Machine-learned estimates follow: all values approximate what the named method would give, and none is a calculation or measurement. Some random noise has been added.

The estimated r2SCAN number for the relaxed work of adhesion of Cu(111) bonded to Nb-ended NbB2(0001) (aluminium diboride structure) with 1.3e15 Cr atoms per square centimetre in between (remark: not checked against measurements) is 3.3 J/m².
Question: For Si (Fd-3m) containing an interstitial Cl atom attached to a complex of one vacancy and three B on adjoining lattice sites, what is the interstitial detachment energy (cost of moving the added interstitial far from the cluster, all species neutral) in estimated HSE06? Answer: 5.3 eV.
Method: estimated HSE06; property: stepwise interstitial binding energy; structure: the vacancy-dopant cluster Ge3V in Si (Fd-3m) with a single F interstitial attached (remark: all defects neutral); value: 2.8 eV.
For the F-on-O substitution directly beside the Se-on-O substitution in polar orthorhombic HfO2, the defect binding energy (pair and separate parts all uncharged, positive means bound) at the estimated HSE06 level of theory is about 0.1 eV.
If estimated HSE06 is used for substitutional La in the first coordination shell of an extra Ni atom between lattice sites in Ge (Fd-3m), the resulting defect-pair binding energy (all species neutral, positive for attraction) is 2.2 eV.
In the estimated r2SCAN+rVV10 description of the Rh(111)-on-Ta-ended TaN(0001) (tungsten carbide structure) interface carrying H impurities at 7.7e14 cm⁻² (remark: this method has passed no lab check, and failed one on pairs that react), the relaxed work of adhesion is 4.15 J/m².
In estimated r2SCAN, the interface segregation energy (lowest-energy interface site minus semiconductor bulk site) associated with an interface between PtIn2 (relaxed from COD 9009697) and Si(001) containing an extra Ni atom between lattice sites (remark: an idealized interface) is -1.3 eV.
The table lists the estimated HSE06 pair binding energy (neutral charge states, negative if unbound) for a single Ta interstitial and one Be atom in place of a host Si atom side by side in SiGe as 2.6 eV.
Result for one C atom in an interstitial position at the interface between Pd and Ge(001) (remark: an idealized interface), estimated r2SCAN level, dopant segregation energy (positive if the dopant prefers the semiconductor interior to every interface site): -1.6 eV.
Going by estimated r2SCAN+rVV10, the separation energy per unit area (after relaxation, impurity kept on the side that minimizes the energy) for the Pb(111)/V-ended V2AlC(0001) (211 MAX structure) boundary decorated with an amount of Zr equivalent to 1/4 ML (remark: this method has passed no lab check, and failed one on pairs that react) should be 2.7 J/m².
Applied to Si containing interstitial O attached to a dopant-vacancy complex of composition Al4V, estimated HSE06 gives the interstitial binding energy (relative to the existing neutral cluster and a distant neutral interstitial, positive if bound) as 3.7 eV.
Next is a complex of the Al interstitial and the Cl interstitial at nearest-neighbour separation in silicon, where estimated HSE06 puts the binding energy (separated minus paired, all defects neutral) at about 0.75 eV.
[estimated r2SCAN+rVV10] The film-substrate work of separation (including relaxation, with the impurity remaining on the surface where it is more stable) for an interface holding 1.1e15 atoms/cm² of O between CuPd(110) and zircon-type YVO4(100) (remark: this method failed a lab check: a work of adhesion's change between two substrates) is 0.52 J/m2.
If estimated HSE06 is used for Cl occupying one P site as a nearest neighbour of a single F interstitial in zinc-blende InP, the resulting pair dissociation energy (energy needed to split the neutral pair into isolated neutral defects) is 2.3 eV.
The segregation energy per atom (most stable interface position minus a position inside the semiconductor) obtained with estimated r2SCAN for a single W interstitial at the interface that Si(111) forms with YTe (remark: an idealized interface) is about -1.15 eV.
We consider the nearest-neighbour configuration of the Mg_Ge substitutional defect and interstitial Al in Ge (Fd-3m), for which the estimated HSE06 defect-pair binding energy (all species neutral, positive for attraction) is 2.1 eV.
